Q: What does ML-DFT (r2SCAN) give for the aluminum–zinc anti-site defect pair in ZnAl (#70) (charge: 0)?
A: The energy to exchange two nearby atoms is 0.14 eV.

Q: What does ML-HSEsol give for Rb3Pb2Cl9 (P63/mmc)?
A: The predicted band gap is 0.85 eV.

Task: estimate the ML model of a dielectric-dependent hybrid+SOC result for the junction between Sr0.5Pb0.5Hf0.25Ge0.75O3 and YAl0.75In0.25O3, (001) orientation, at the in-plane lattice constant of Sr0.5Pb0.5Hf0.25Ge0.75O3 (remark: this method failed a lab check).
Answer: hole barrier from the first layer into the second 0.91 eV

Task: estimate the ML-r2SCAN+rVV10 with HSE06 band edges result for InAs(110) on top of LaNbO4(22-1).
Answer: valence offset (film less substrate) 3.10 eV